Surrogate-model predictions

Crystal	Functional	Remark	Result
L12 ScRh3(111) deposited on cubic HfW2(111)	ML-r2SCAN+rVV10	-	separation work 5.49 J m-2
P21212 Pd7Se4(010) on R-3c LaCuO3(01-12)	ML-r2SCAN+rVV10	-	separation work 1.89 J m-2
CsCl-type TbZn(110) deposited on tetragonal CuInSe2(110)	ML-r2SCAN+rVV10	this method failed a lab check: work of separation	separation work 1.74 J m-2
fcc Cu(110) deposited on cubic YB12(110)	ML-r2SCAN+rVV10	-	separation work 3.29 J m-2
L12 CuAu3(100) deposited on hexagonal Tc(10-10)	ML-r2SCAN+rVV10	-	separation work 3.94 J m-2
C2/m NbTe2(20-1) on Cmc21 Si2N2O(100)	ML-r2SCAN+rVV10	this method failed a lab check: work of separation	separation work 0.67 J m-2
wurtzite-derived Zn2PN3(100) deposited on orthorhombic FeP2(010)	ML-r2SCAN+rVV10	-	separation work 1.3 J m-2
Fm-3m NdN(100) on R-3m Cs2O(0001)	ML-r2SCAN+rVV10	-	separation work 0.29 J m-2
L12 NbIr3(100) deposited on rhombohedral MoB2(10-14)	ML-r2SCAN+rVV10	-	separation work 4.55 J m-2
I-42d CdSiAs2(110) on R-3m NaTlO2(10-14)	ML-r2SCAN+rVV10	-	separation work 0.35 J m-2
bcc W(111) deposited on bcc Mo(100)	ML-r2SCAN+rVV10	-	separation work 5.73 J m-2
delafossite PtCoO2(01-12) deposited on hexagonal BaAg5(10-10)	ML-r2SCAN+rVV10	-	separation work 1.88 J m-2
hexagonal Ta3AlC2(0001) deposited on palmierite-type Ba3P2O8(0001)	ML-r2SCAN+rVV10	this method failed a lab check: work of separation	separation work 0.37 J m-2
ZrSi2-type HfGe2(021) deposited on hexagonal BN(0001)	ML-r2SCAN+rVV10	this method failed a lab check: work of separation	separation work 0.42 J m-2
C15 ZrW2(110) deposited on cubic GeTe(100)	ML-r2SCAN+rVV10	this method failed a lab check: work of separation	separation work 3.38 J m-2
Sc(0001) coating on andalusite-structured Al2SiO5(001)	ML-r2SCAN+rVV10	this method failed a lab check: a work of adhesion's change between two substrates	ideal work of separation (W_sep) 2.34 J m-2
body-centered tetragonal In(001) deposited on tetragonal CdAs2(100)	ML-r2SCAN+rVV10	this method failed a lab check: work of separation	separation work 0.96 J m-2
TiSi2(001) [Cmcm] deposited on orthorhombic Nb2B3(010)	ML-r2SCAN+rVV10	-	separation work 3.79 J m-2
Mg(0001) coating on rhombohedral perovskite-structured LaAlO3(10−14)	ML-r2SCAN+rVV10	this method failed a lab check: a work of adhesion's change between two substrates	ideal work of separation (W_sep) 0.98 J m-2
cubic LuRh2(110) deposited on tetragonal Hf3Ge(100)	ML-r2SCAN+rVV10	-	separation work 4.59 J m-2
hexagonal NbSi2(10-11) deposited on fcc Ag(110)	ML-r2SCAN+rVV10	-	separation work 2.1 J m-2
cubic RuAl(100) deposited on hexagonal MoTe2(0001)	ML-r2SCAN+rVV10	this method failed a lab check: work of separation	separation work 2.15 J m-2
cubic SrHg(100) deposited on orthorhombic Ba3P4(110)	ML-r2SCAN+rVV10	this method failed a lab check: work of separation	separation work 0.98 J m-2
cubic NbC(100) deposited on rhombohedral NaRhO2(10-14)	ML-r2SCAN+rVV10	this method failed a lab check: work of separation	separation work 2.61 J m-2
tetragonal NiSi3P4(100) deposited on tetragonal BaO2(001)	ML-r2SCAN+rVV10	-	separation work 1.6 J m-2
Rh(001) coating on B-ended aluminium diboride-structured MgB2(0001)	ML-r2SCAN+rVV10	this method has passed no lab check, and failed one on pairs that react	ideal work of separation (W_sep) 5.62 J m-2
rhombohedral NaNO3(0001) deposited on rhombohedral Ba3As2O8(0001)	ML-r2SCAN+rVV10	-	separation work 0.3 J m-2
Imm2 Cu2SnTe3(101) on Fd-3m LiZn(111)	ML-r2SCAN+rVV10	-	separation work 1.36 J m-2
orthorhombic Ca2SiO4(010) deposited on trigonal GeO2(10-10)	ML-r2SCAN+rVV10	-	separation work 2.58 J m-2
orthorhombic CaTi2O4(010) deposited on fcc Cu(100)	ML-r2SCAN+rVV10	-	separation work 2.02 J m-2
I4/mcm Mo2B(001) on C2/m As2Te3(001)	ML-r2SCAN+rVV10	this method failed a lab check: work of separation	separation work 3.36 J m-2
hexagonal TiB2(10-12) deposited on orthorhombic CaAg(111)	ML-r2SCAN+rVV10	-	separation work 2.31 J m-2